Surrogate-model predictions

compound	functional	remark	interfacial work of separation [J/m2]
Pnma PtSi(100) on Pnma MoO3(100)	ML-predicted r²SCAN+rVV10	this method failed a lab check: work of separation	1.33
R-3m RbTmO2 (0001)/P-6m2 InSe (0001) junction	ML-predicted r²SCAN+rVV10	-	0.28